Machine-learning estimates, not calculations

ML-estimated hybrid DFT (HSE06) gives a barium–carbon defect pair (Ba(Al)–C(Al)) in sapphire (Al2O3) (remark: shallow levels aren't counted) a transition level above valence band (-3/-4) of 6.75 eV.
surrogate hybrid DFT (HSE06) predicts that Lu on Hf's site next to interstitial vanadium (V, which isn't a vacancy) in monoclinic HfO2 (P21/c) (remark: shallow levels aren't counted) has a transition level above valence band (+2/+1) of 2.68 eV.
ML-hybrid DFT (HSE06) predicts that a calcium–vacancy defect pair (Ca(Ga)–Va(Ga)) in beta-Ga2O3 (C2/m, monoclinic) (remark: shallow levels aren't counted) has a transition level above valence band (-2/-3) of 2.28 eV.